- β-In0.5Ga1.5O3/β-Al1.5Ga0.5O3 on β-Al0.25Ga1.75O3(−201): an ML model of a dielectric-dependent hybrid + SOC (remark: this method failed a lab check) conduction band lineup (β-Al$_{1.5}$Ga$_{0.5}$O$_{3}$ measured from β-In$_{0.5}$Ga$_{1.5}$O$_{3}$) 1.45 eV
- BaSnO$_{3}$/La$_{x}$Y$_{1-x}$ScO$_{3}$ (x = 0.5) interface grown on CaZrO$_{3}$(001): an ML model of a dielectric-dependent hybrid + SOC (remark: this method failed a lab check) conduction band lineup (La$_{0.5}$Y$_{0.5}$ScO$_{3}$ measured from BaSnO$_{3}$) 3.43 eV
- β-AlIn$_{x}$Ga$_{1-x}$O$_{3}$ (x = 0.25)/β-(Al$_{x}$Ga$_{1-x}$)$_{2}$O$_{3}$ (x = 0.75) interface grown on β-Ga$_{2}$O$_{3}$(001): an ML model of a dielectric-dependent hybrid + SOC (remark: this method failed a lab check) conduction band lineup (β-Al$_{1.5}$Ga$_{0.5}$O$_{3}$ measured from β-AlIn$_{0.25}$Ga$_{0.75}$O$_{3}$) 0.72 eV
- KTaO3/Sr0.5Pb0.5Zr0.5Ge0.5O3 on KNbO3(001): an ML model of a dielectric-dependent hybrid + SOC (remark: this method failed a lab check) conduction band lineup (Sr$_{0.5}$Pb$_{0.5}$Zr$_{0.5}$Ge$_{0.5}$O$_{3}$ measured from KTaO$_{3}$) 1.49 eV